These calculated values have been blurred a little, so none is exact

{"formula": "indium monophosphide (InP)", "case": "beryllium-on-indium substitution complexed with a zinc-on-indium substitution", "xc": "approximate HSE", "remark": "the host may rearrange around Be_In–Zn_In(0)", "transition level (2-/0) above Ev [eV]": 0.53}
{"formula": "o-hafnium(IV) oxide", "sg": "Pca2₁, No. 29", "case": "titanium-on-hafnium substitution complexed with an oxygen self-interstitial", "xc": "approximate HSE", "triple acceptor level (3-/2-) above Ev [eV]": 3.96}
{"formula": "4H-carborundum", "case": "phosphorus-on-silicon substitution complexed with a vanadium-on-silicon substitution", "xc": "approximate HSE", "donor level (0/+) above Ev [eV]": 1.02}
{"formula": "gallium monoarsenide (GaAs)", "case": "nitrogen-on-arsenic substitution complexed with a tin-on-gallium substitution", "xc": "approximate HSE", "donor level (0/+) above Ev [eV]": 0.74}
{"formula": "rutile germanium(IV) oxide", "case": "arsenic-on-germanium substitution complexed with a vacancy on the germanium sublattice", "xc": "approximate HSE", "remark": "As_Ge–v_Ge(+1) can rearrange into a lower defect; the host may rearrange around As_Ge–v_Ge(+1); the host may rearrange around As_Ge–v_Ge(0); As_Ge–v_Ge can rearrange into a lower defect", "donor level (0/+) above Ev [eV]": 1.23}
{"formula": "monoclinic zirconium(IV) oxide", "case": "nitrogen-on-oxygen substitution complexed with a titanium-on-zirconium substitution", "xc": "approximate HSE", "triple donor level (2+/3+) above Ev [eV]": 1.57}
{"formula": "InGaZnO4", "sg": "P2/m", "case": "vacancy of In next to a vacancy of O, an ordered alloy", "xc": "approximate HSE", "acceptor level (-/0) above Ev [eV]": 1.02}
{"formula": "HfZrO4", "sg": "Pc", "case": "Mg on Hf's site next to W on Hf's site, an ordered alloy", "xc": "approximate HSE", "double acceptor level (2-/-) above Ev [eV]": 3.92}
{"formula": "hexagonal boron nitride", "case": "aluminum-on-boron substitution complexed with a carbon-on-boron substitution", "xc": "approximate HSE", "donor level (0/+) above Ev [eV]": 3.83}
{"formula": "beta-gallium sesquioxide", "case": "hafnium-on-gallium substitution complexed with a nitrogen-on-oxygen substitution", "xc": "approximate HSE", "double donor level (+/2+) above Ev [eV]": 1.27}
{"formula": "zinc-blende SiGe", "sg": "F-43m", "case": "P on Ge's site next to a vacancy of Si, an ordered alloy", "xc": "approximate HSE", "remark": "at or just beyond a band edge in HSE06", "triple acceptor level (3-/2-) above Ev [eV]": 1.45}
{"formula": "2H-WSe2", "sg": "P63/mmc", "case": "Nb on W's site next to a vacancy of W", "xc": "approximate HSE", "double acceptor level (2-/-) above Ev [eV]": 0.88}
{"formula": "c-diindium trioxide", "case": "carbon-on-oxygen substitution complexed with a germanium-on-indium substitution", "xc": "approximate HSE", "remark": "at or just beyond a band edge in HSE06", "transition level (0/3+) above Ev [eV]": 2.74}
{"formula": "α-aluminum(III) oxide", "sg": "R3̄c, No. 167", "case": "chlorine-on-oxygen substitution complexed with hydrogen at an interstitial site", "xc": "approximate HSE", "transition level (0/2+) above Ev [eV]": 5.25}
{"formula": "cubic diamond (carbon)", "case": "substitutional beryllium impurity complexed with a substitutional beryllium impurity", "xc": "approximate HSE", "donor level (0/+) above Ev [eV]": -0.09}
{"formula": "gallium mononitride (GaN)", "case": "calcium-on-gallium substitution complexed with a cadmium-on-gallium substitution", "xc": "approximate HSE", "donor level (0/+) above Ev [eV]": -0.06}
{"formula": "rhombohedral perovskite lanthanum aluminium oxide", "case": "nitrogen-on-oxygen substitution complexed with a strontium-on-lanthanum substitution", "xc": "approximate HSE", "remark": "the host may rearrange around N_O–Sr_La(+1)", "transition level (-/+) above Ev [eV]": 1.42}
{"formula": "low quartz (silicon(IV) oxide)", "case": "aluminum-on-silicon substitution complexed with a sulfur-on-oxygen substitution", "xc": "approximate HSE", "double donor level (+/2+) above Ev [eV]": 1.71}
{"formula": "cubic Y2O3", "sg": "Ia-3", "case": "O vacancy", "xc": "approximate HSE", "acceptor level (-/0) above Ev [eV]": 5.98}
{"formula": "wurtzite AlN", "sg": "P63mc", "case": "Ge on Al's site next to a vacancy of N", "xc": "approximate HSE", "donor level (0/+) above Ev [eV]": 2.87}
{"formula": "elemental silicon (Si)", "case": "nitrogen–vacancy pair", "xc": "approximate HSE", "acceptor level (-/0) above Ev [eV]": 1.4}
{"formula": "zinc monoxide (ZnO)", "case": "tin-on-zinc substitution complexed with a vacancy on the zinc sublattice", "xc": "approximate HSE", "double donor level (+/2+) above Ev [eV]": 0.02}
{"formula": "β-trisilicon tetranitride", "case": "vacancy on the silicon sublattice complexed with oxygen at an interstitial site", "xc": "approximate HSE", "remark": "v_Si–O_i(-2) can rearrange into a lower defect; v_Si–O_i can rearrange into a lower defect", "triple acceptor level (3-/2-) above Ev [eV]": 3.2}
{"formula": "antiferrodistortive strontium titanium trioxide", "case": "aluminum-on-titanium substitution complexed with a lanthanum-on-strontium substitution", "xc": "approximate HSE", "remark": "sensitive to the host's soft mode; the perfect host can distort, which the reference lacks", "transition level (0/2+) above Ev [eV]": 0.47}